Surrogate-model predictions

Q: What does ML-predicted HSE06 give for a scandium vacancy next to a cobalt interstitial in cubic Sc2O3 (remark: shallow levels aren't counted)?
A: The (-1/-2) level measured from the valence band maximum is 4 eV.

Q: What does estimated HSE06 give for Lu on Hf's site next to interstitial Hf in baddeleyite-type HfO2 (remark: shallow levels aren't counted)?
A: The -1/-2 thermodynamic level (from VBM) is 5.51 eV.